Surrogate-model predictions

C2/m Ni3Sn4(001) on R-3m LiCoO2(10-14) by surrogate r2SCAN+rVV10 (remark: this method failed a lab check: work of separation) → W_sep 1.4 J/m2
monoclinic Nb₂O₅ (100) with a fcc Ni (111) overlayer by surrogate r2SCAN+rVV10 (remark: this method failed a lab check: work of separation) → W_sep 1.3 J/m2
cubic Ta₃Al₂C (100) with a tetragonal TaO₂ (110) overlayer by surrogate r2SCAN+rVV10 → W_sep 2.7 J/m2
F-43m InAs(110) on I-42d AgInSe2(110) by surrogate r2SCAN+rVV10 → W_sep 1.1 J/m2
hexagonal SrPd₅ (0001) with a fcc Pb (111) overlayer by surrogate r2SCAN+rVV10 → W_sep 2.7 J/m2
I4/mcm Mo5Si3(110) on Im-3m V(110) by surrogate r2SCAN+rVV10 → W_sep 5 J/m2
fcc Ni (110) with a fcc Cu (100) overlayer by surrogate r2SCAN+rVV10 → W_sep 3.4 J/m2
cubic GaAs (111)B with an AlB2-type YbSi₂ (112̄0) overlayer by surrogate r2SCAN+rVV10 (remark: this method failed a lab check: work of separation) → W_sep 1.6 J/m2
hexagonal LiPd (0001) with a cubic Ni₃Ge (111) overlayer by surrogate r2SCAN+rVV10 → W_sep 2.9 J/m2
4H SiC (112̄0) with a tetragonal ZnGa₂S₄ (100) overlayer by surrogate r2SCAN+rVV10 → W_sep 1.3 J/m2
P63mc CdS(10-10) on I4/mmm Ba2ZnN2(101) by surrogate r2SCAN+rVV10 → W_sep 1.2 J/m2
Pm-3m PrCd(110) on P4/nmm WO3(001) by surrogate r2SCAN+rVV10 (remark: this method failed a lab check: work of separation) → W_sep 2.5 J/m2
Fd-3m PrMg2(110) on Fd-3m C(110) by surrogate r2SCAN+rVV10 (remark: this method failed a lab check: work of separation) → W_sep 3.6 J/m2
P4/nmm LaCuOSe(101) on R-3 Y6WO12(10-11) by surrogate r2SCAN+rVV10 → W_sep 1.4 J/m2
TaN (101̄0) (tungsten carbide structure) with a Li (110) overlayer by surrogate r2SCAN+rVV10 (remark: this method has passed no lab check, and failed one on pairs that react) → W_sep 2.1 J/m2
cubic NiAl (111) with a bcc Li (100) overlayer by surrogate r2SCAN+rVV10 → W_sep 2.5 J/m2